KCrSe2O8 (P-3); ML-r2SCAN+U; c-axis hole effective mass 15.5 m_e